These calculated values have been blurred a little, so none is exact.

The table lists the approximate r2SCAN+rVV10 with HSE06 band edges conduction band step from CdSe to BeS for a film of F-43m BeS(110) on F-43m CdSe(110) as 1.8 eV.
Property: conduction band step from MoO3 to InSbS3; system: a film of Pnma InSbS3(001) on Pnma MoO3(100); approximate r2SCAN+rVV10 with HSE06 band edges value: 1.43 eV.
When a film of R-3m KLaO2(0001) on C2/c Ta2O5(110) is treated with approximate r2SCAN+rVV10 with HSE06 band edges, the conduction band step from Ta2O5 to KLaO2 is 0.82 eV.
Note that the approximate r2SCAN+rVV10 with HSE06 band edges conduction band step from MoTe2 to Bi2Te2Se for R-3m Bi2Te2Se(0001) on P63/mmc MoTe2(0001) is -0.98 eV.
Modelling a film of I4/mmm BaO2(001) on I-42m Cu2CdSnS4(001) with approximate r2SCAN+rVV10 with HSE06 band edges, one finds that the conduction band step from Cu2CdSnS4 to BaO2 is 1.60 eV.
The approximate r2SCAN+rVV10 with HSE06 band edges conduction band step from SiO2 to FeSe2 for a film of Pnnm FeSe2(010) on P4_12_12 SiO2(100) is about -2.5 eV.
The conduction band step from CdS to BaTiF6 for R-3m BaTiF6(01-12) on F-43m CdS(110), according to approximate r2SCAN+rVV10 with HSE06 band edges, is about 0.6 eV.
Going by approximate r2SCAN+rVV10 with HSE06 band edges, the conduction band step from Pb2ZrTiO6 to AlGaAs2 for a film of P-4m2 AlGaAs2(001) [zincblende (100)] on I4mm Pb2ZrTiO6(110) [perovskite (100)] should be -0.30 eV.
For P41212 MgAs4(101) on I4mm BaSrTi2O6(110) [perovskite (100)], approximate r2SCAN+rVV10 with HSE06 band edges gives the conduction band step from BaSrTi2O6 to MgAs4 as about 0.80 eV.
The conduction band step from CdSe to SnS2 that approximate r2SCAN+rVV10 with HSE06 band edges assigns to P-3m1 SnS2(0001) on P63mc CdSe(10-10) is -0.1 eV.
For a film of F-43m InAs(111)A on P-3m1 MgBe2N2(0001), the conduction band step from MgBe2N2 to InAs at the approximate r2SCAN+rVV10 with HSE06 band edges level of theory is -3.4 eV.
Approximate r2SCAN+rVV10 with HSE06 band edges conduction band step from RbI to Cu2CdSnS4 for I-42m Cu2CdSnS4(001) on Fm-3m RbI(100): -2.20 eV.
The approximate r2SCAN+rVV10 with HSE06 band edges functional places the conduction band step from BaAgSb to ZrSiO4 for a film of I4_1/amd ZrSiO4(110) on P6_3/mmc BaAgSb(10-10) at 0.5 eV.
With the approximate r2SCAN+rVV10 with HSE06 band edges functional, the conduction band step from ScPtSb to Cu2SiSe3 for a film of Cc Cu2SiSe3(010) on F-43m ScPtSb(110) works out to about 0.32 eV.
The predicted conduction band step from MgO to KBr for a film of Fm-3m KBr(100) on Fm-3m MgO(100), using approximate r2SCAN+rVV10 with HSE06 band edges, is -1.38 eV.
For I-42d CuPN2(101) on F-43m BP(100), the approximate r2SCAN+rVV10 with HSE06 band edges conduction band step from BP to CuPN2 is 0.73 eV.
